Estimates, from a fitted model

Table. ML-estimated band-gap energy [eV].
CsPb2Cl4.4Br0.6: 4.25
KB3Ta2S10: 2.08
K3Nb1.94Ta0.06SiSe11: 1.58
KNa5Se3 (potassium sodium selenide): 2.23
Cs2AgBiBr5.7I0.3 (Fm-3m): 2.18
Pb2SeO: 0.76
As4Eu3In2: 0.29
KHg0.7Be0.3As (potassium mercury beryllium arsenide): 0.53
BaHo4Te7 (barium holmium telluride): 1.08
CsZn4In5Se12 (cesium zinc indium selenide): 2.03
Bi2Cu2Ba3Se2F14: 2.23
Sn2SbSe0.84S1.16I3: 1.56
In0.85Ga0.15P (indium gallium phosphide): 1.56
Tm0.005Sc0.995PO4: 7.05
CuSb0.3Bi0.7Te2: 0.31
YHf0.04W0.96N3 (yttrium hafnium tungsten nitride): 1.95
Be0.94Mn0.06S (beryllium manganese sulfide): 3.74
La0.75Y0.25H3 (lanthanum yttrium hydride): 2.09
Cs2SnF2Se2O6: 4.43
Na0.8K0.2AlTe2 (sodium potassium aluminum telluride): 2.44
Mn0.65Ge1.07Bi1.99Te4.25Se0.75: 0.35
Dy3AlNiO7 (dysprosium aluminum nickel oxide): 3.76
RbY2CuSe4 (rubidium yttrium copper selenide): 1.67
BaCoNd2Se5: 1.09
Al0.08Ga1.92O3 (aluminum gallium oxide): 5.04
NaNd2.94Pr0.06GeS7 (P63): 2.70
La6In1.8Y0.2GeO14: 4.64
Si(SeO3)2 (P21/c): 5.73
MgZn2As2: 1.10
Ga2Ag2SiS6: 3.07
BeHg(SeCN)4: 3.07
NdP2BiO8 (I41/amd): 4.52